Properties predicted by machine learning:

Calculations on amorphous Co48Nb52 with ML-r2SCAN (remark: a learned potential made the glass; the modulus is about 15% above a fully relaxed glass's) yield an elastic modulus of 133 GPa.
Calculations on amorphous Nb68In26Sn6 oxide with ML-r2SCAN+rVV10 (remark: a learned potential made the glass) yield an elastic modulus of 80 GPa.
With ML-r2SCAN, we obtain for non-crystalline B17Mo77Ta6 (remark: a learned potential made the glass; the modulus is about 15% above a fully relaxed glass's) an elastic modulus of 199 GPa.
Calculations on amorphous Al54Si46 oxynitride with 10% N with ML-r2SCAN+rVV10 (remark: a learned potential made the glass) yield an elastic modulus of 119 GPa.
With ML-r2SCAN+rVV10, we obtain for glassy S10Se77Ta13 (remark: a learned potential made the glass) an elastic modulus of 16.5 GPa.
With ML-r2SCAN+rVV10, we obtain for amorphous Si48C33H14N5 at 2.494 g/cm³ (remark: a learned potential made the glass) an elastic modulus of 193 GPa.
Calculations on glassy W0.4La0.32Te0.28O2.24 with ML-r2SCAN+rVV10 (remark: a learned potential made the glass) yield an elastic modulus of 45.2 GPa.
With ML-r2SCAN+rVV10, we obtain for glassy C-H (40 at.% H, balance C, 1.752 g/cc) (remark: a learned potential made the glass) an elastic modulus of 103 GPa.
With ML-r2SCAN+rVV10, we obtain for glassy Ag26S5Te69 (remark: a learned potential made the glass) an elastic modulus of 30.2 GPa.
Calculations on glassy Si0.42Zr0.35B0.23O1.885 with ML-r2SCAN+rVV10 (remark: a learned potential made the glass) yield an elastic modulus of 70 GPa.
With ML-r2SCAN, we obtain for non-crystalline B16Fe79Ni5 (remark: a learned potential made the glass; the modulus is about 15% above a fully relaxed glass's) an elastic modulus of 164 GPa.
With ML-r2SCAN+rVV10, we obtain for amorphous S71Si29 oxide (remark: a learned potential made the glass) an elastic modulus of 44.9 GPa.
Calculations on amorphous B23Si56N21 at 2.459 g/cm³ with ML-r2SCAN+rVV10 (remark: a learned potential made the glass) yield an elastic modulus of 149 GPa.
Calculations on glassy C–H (62 at.% C and 38 at.% H, 1.737 g/cc) with ML-r2SCAN+rVV10 (remark: a learned potential made the glass) yield an elastic modulus of 102 GPa.
Calculations on amorphous Si96Mg4 oxynitride with 43% N with ML-r2SCAN+rVV10 (remark: a learned potential made the glass) yield an elastic modulus of 146 GPa.
With ML-r2SCAN+rVV10, we obtain for amorphous Sr80Nb20 oxide (remark: a learned potential made the glass) an elastic modulus of 55 GPa.
With ML-r2SCAN+rVV10, we obtain for glassy Zr0.64Ti0.2Hf0.16O2 (remark: a learned potential made the glass) an elastic modulus of 139 GPa.
With ML-r2SCAN+rVV10, we obtain for amorphous Sn40P37Al17Ga6 oxide (remark: a learned potential made the glass) an elastic modulus of 83 GPa.
With ML-r2SCAN+rVV10, we obtain for glassy Si0.76B0.13Ti0.11O1.935 (remark: a learned potential made the glass) an elastic modulus of 56 GPa.
With ML-r2SCAN+rVV10, we obtain for glassy Sn0.41Ga0.29Mg0.21In0.09O1.6 (remark: a learned potential made the glass) an elastic modulus of 126 GPa.
Calculations on amorphous Zr87Sr13 oxide with ML-r2SCAN+rVV10 (remark: a learned potential made the glass) yield an elastic modulus of 123 GPa.
With ML-r2SCAN+rVV10, we obtain for amorphous Si46Y33Al14W7 oxide (remark: a learned potential made the glass) an elastic modulus of 84 GPa.
With ML-r2SCAN+rVV10, we obtain for amorphous Au53La42W5 oxide (remark: a learned potential made the glass) an elastic modulus of 59 GPa.
With ML-r2SCAN+rVV10, we obtain for glassy Ag44Ga36Te20 (remark: a learned potential made the glass) an elastic modulus of 48.2 GPa.
With ML-r2SCAN+rVV10, we obtain for glassy La0.44Sn0.32Al0.24O1.66 (remark: a learned potential made the glass) an elastic modulus of 99 GPa.
Calculations on amorphous Sn68Ga18In10Zr4 oxide with ML-r2SCAN+rVV10 (remark: a learned potential made the glass) yield an elastic modulus of 129 GPa.
Calculations on amorphous Hf51B49 oxide with ML-r2SCAN+rVV10 (remark: a learned potential made the glass) yield an elastic modulus of 101 GPa.
Calculations on glassy Mg0.62Al0.2Zr0.18O1.28 with ML-r2SCAN+rVV10 (remark: a learned potential made the glass) yield an elastic modulus of 131 GPa.
Calculations on glassy Zr0.49Al0.34Ta0.17O1.915 with ML-r2SCAN+rVV10 (remark: a learned potential made the glass) yield an elastic modulus of 135 GPa.
Calculations on glassy Si0.86Pb0.14O1.86 with ML-r2SCAN+rVV10 (remark: a learned potential made the glass) yield an elastic modulus of 55 GPa.
Calculations on amorphous C77Ti14Si9 at 2.820 g/cm³ with ML-r2SCAN+rVV10 (remark: a learned potential made the glass) yield an elastic modulus of 348 GPa.
Calculations on amorphous Zn54Bi46 oxide with ML-r2SCAN+rVV10 (remark: a learned potential made the glass) yield an elastic modulus of 55 GPa.